Estimates, from a fitted model

# ML-estimated room-temperature resistivity [μΩ cm]; ML-estimated bulk modulus B [GPa]; ML-estimated Debye temperature [K]
KAsPd: 54 35.4 190
Ca5ZnSn3: 103 42.6 280
Ir₀.₉₉Os₀.₀₁: 5.8 354 410
HoFe₂Si₂: 90 136 420
SrIr: 59 66 170
lanthanum digermanide: 60 71 240
Al₀.₁In₂.₉Ir: 349 98 240
La₁₁Pd₄Ga₉: 178 59 210
Zr0.92Mg0.08H1.96 (I4/mmm): 41.6 111 400
HoNb₆Sb₆ (P6/mmm): 133 121 330
ScSiPd₀.₉₅Rh₀.₀₅: 86 138 350
LaCrGa₃ (P6₃/mmc): 88 82 290
GdTlGa₃Pt₃Mo₃: 82 160 250
Y9S2: 128 54 260
Ti₂Te₂As (R3̄m): 148 40.4 230
CeMg₄Au: 45.5 53 240
CeAg₂Al₂ (I4/mmm): 41.5 79 250
Cr₂AlC₀.₉₈Si₀.₀₂: 78 153 660
Nb₇Al₈Fe₃ (P6/mmm): 89 169 490
GdAl₁.₃₂Si₀.₆₈: 78 83 370
Ce₃Cr₄Sb₁₀: 147 75 230
NdZn₁₃: 21.7 85 360
tricobalt nitride: 95 207 430
CuGe₂: 19.9 91 320